## Ag7MgGa3Al4O15 (space group P3m1)
ML-r²SCAN results
shear modulus: 52 GPa

## Pd2B on Si(001), with segregated P
ML-r²SCAN with HSE06 band edges results
remark: this method failed a lab check
electron barrier: 0.4 eV

## Ti3Mn5Nb2V6O28 (space group P-3m1)
ML-r²SCAN+U results
shear modulus: 66 GPa

## rhombohedral AsHo2Sc (space group #146)
ML-r²SCAN results
bulk modulus: 65 GPa

## monoclinic Co3F23FeHgY3 (space group #14)
ML-r²SCAN+U and HSE06 results
static dielectric constant: 8

## amorphous Sb15Zr15Ag6Se64
ML-r²SCAN+rVV10 results
remark: a learned potential made the glass
density: 5.3 g/cm³

## Nb3Rh on AlGaN2(10-10)
ML-r²SCAN results
interface energy: 1.3 J/m²

## hexagonal Al2BeLa2Nb3O27Ta5 (space group #174)
ML-r²SCAN results
electronic permittivity: 4.8

## monoclinic Bi2GaS6Sn (space group #11)
ML-r²SCAN+rVV10 results
formation energy: -0.5 eV/atom

## Fr3ScS3 (space group C2/m)
ML-DD-RSH-CAM with spin-orbit coupling results
estimated band gap: 4.5 eV

## monoclinic As3BiCa4O13 (space group #11), paired Bi-on-Ca and Ca-on-Bi antisites, charge: 0
ML-r²SCAN results
energy to exchange two nearby atoms: 0.5 eV

## Sc2Si2O7 (space group P-1)
ML-r²SCAN results
electron effective mass: 10 m_e

## triclinic Cl11VZr6 (space group #2)
ML-r²SCAN+rVV10 results
shear modulus: 17 GPa

## amorphous In61Ge24P15 oxide
ML-r²SCAN+rVV10 results
remark: a learned potential made the glass
density: 5.6 g/cm³

## P-6m2 NbN(10-10) on R-3c InF3(11-20)
ML-r²SCAN+rVV10 with HSE06 band edges results
remark: this method failed a lab check
electron barrier: 1.3 eV

## hexagonal GaNSc2 (space group #194), (21-30) facet
ML-RPBE results
adsorption energy of CO by RPBE: -1.3 eV